1. GaZr4N3 (space group P63/mmc): ML-r2SCAN, quasi-harmonic to first order direction-averaged linear expansion coefficient αL(300 K) computed with the r2SCAN functional 7 10⁻⁶/K
2. P63/mmc Hf(0001) deposited on Pnma BiF3(100): ML-r2SCAN+rVV10 with HSE06 band edges (remark: this method failed a lab check) n-type Schottky barrier 1.7 eV
3. Cd(0001) on ScB2(10−11) (aluminium diboride structure): ML-r2SCAN+rVV10 (remark: this method failed a lab check) interfacial cleavage energy 1.6 J/m^2
4. amorphous Ga80Ta20 oxynitride with 29% N: ML-r²SCAN (remark: a learned potential made the glass) predicted bandgap with tail states 2.7 eV